# Values estimated by a neural network for real and hypothetical materials (not simulated directly)

## ZrTiZnSn2O7 (R3m)
ML-r2SCAN+rVV10 results
estimated band gap Eg: 2.25 eV